the interface of InAs1−xSbx (x = 0.5) with AlSb, coherently strained to (001)-oriented In0.4375Ga0.5625Sb was studied in ML-HSE06 + spin-orbit coupling (remark: this method failed a lab check), where its conduction-band offset (second layer minus the first layer) equals 1.13 eV. Within ML-r2SCAN+rVV10, F6 La1 Rb3 (P21/c) is found to have a predicted VBM–CBM gap of 6.92 eV. Ge–Si–Te–Se glass (35 at.% Ge, 18 at.% Si, 36 at.% Te and 11 at.% Se) was studied in ML-r2SCAN (remark: a learned potential made the glass), where its dielectric constant κ (static) equals 18.4. Within ML-r2SCAN, Nb4SnSb2 (P-6) is found to have a bulk modulus K of 136 GPa. Within ML-r2SCAN+rVV10, Al2HfSe5 (P63mc) (at 300 K) is found to have an isotopically pure lattice thermal conductivity of 5.2 W m⁻¹ K⁻¹. Within ML-r2SCAN+rVV10, amorphous Sr45P38H8O9 at 2.242 g/cm³ (remark: a learned potential made the glass) is found to have a formation energy of -1.34 eV atom⁻¹. Within ML-r2SCAN+D3, Ga–Ge–Si–Te glass (13 at.% Ga, 26 at.% Ge, 9 at.% Si and 52 at.% Te) (remark: a learned potential made the glass) is found to have a formation energy of -0.03 eV atom⁻¹. a (0 1 0)-oriented Sb1 Te4 Y1 surface (Cmc21) was studied in an ML model of the study of adsorption in HSE06 (starting from r2SCAN+rVV10's structures), where its ΔE_ads(CO) at the HSE06 level equals -0.08 eV. Within ML-r2SCAN, Hf1 O6 Pt1 Sr2 (Fm-3m) (calculated at 300 K) is found to have an isotopically pure lattice thermal conductivity of 5.7 W m⁻¹ K⁻¹. Cu1 F9 O3 P1 Rb3 (C2/m) was studied in ML-r2SCAN and r2SCAN+rVV10, where its total (electronic + ionic) dielectric constant equals 4.92. Within ML-r2SCAN, a (1 0 1)-oriented Cl3 O1 Ti8 surface (P2/m) is found to have a vacuum work function of 3.63 eV. Within ML-r2SCAN+rVV10 with HSE06 band edges, I41/amd TiO2(112) on I-42d CaGeN2(110) is found to have a valence-band offset (film minus the substrate) of -1.88 eV. Within ML-r2SCAN, a (1 0 -1)-oriented Ca2 O6 Pu1 Ta1 surface (P21/c) is found to have a surface energy per unit area of 1.17 J m-2. Y5Ni2Al3 (Cmcm) was studied in ML-r2SCAN, where its electrical resistivity at 300 K equals 136 μΩ-cm. GaN/In0.1875Al0.25Ga0.5625N on AlN(0001) was studied in ML-HSE06 + spin-orbit coupling (remark: this method failed a lab check), where its valence-band offset (first layer minus the second layer) equals -0.08 eV. Within ML-HSE06, SnMoO5 (C2/c) is found to have an electronic dielectric constant of 3.63. PdGe15O32 (C2) was studied in ML-r2SCAN, where its isotopically pure average lattice thermal conductivity at 300 K (r2SCAN, BTE) equals 23.1 W m⁻¹ K⁻¹. Within ML-HSE06 + spin-orbit coupling, the interface of HgxMg1−xSe (x = 0.3125) with InxAl1−xAs (x = 0.1875), coherently strained to (001)-oriented GaSb (remark: this method failed a lab check) is found to have a conduction-band offset (second layer minus the first layer) of 0.50 eV. amorphous Si48Zn42Mg10 oxide was studied in ML-r2SCAN+rVV10 (remark: a learned potential made the glass), where its gravimetric density equals 3.50 g/cc. a cubic BaSe(100)/tetragonal AlGaAs2(100) [zincblende (110)] stack was studied in ML-r2SCAN+rVV10 (remark: this method failed a lab check), where its interface separation energy equals 0.43 J m-2. Ge solute in Cu at 400 K was studied in ML-r2SCAN, where its grain boundary segregation free energy equals -0.41 eV. Within ML-HSE06, Li1 Np2 O6 Rb3 (P1) is found to have a predicted VBM–CBM gap of 2.82 eV. Within ML-r2SCAN+rVV10, amorphous Ge22Sn39Te34Ga5 (remark: a learned potential made the glass) is found to have an E of 35.0 GPa. apatite-type Ba5(PO4)3F was studied in ML-r2SCAN+rVV10, where its effective mass of electrons equals 0.54 m_e.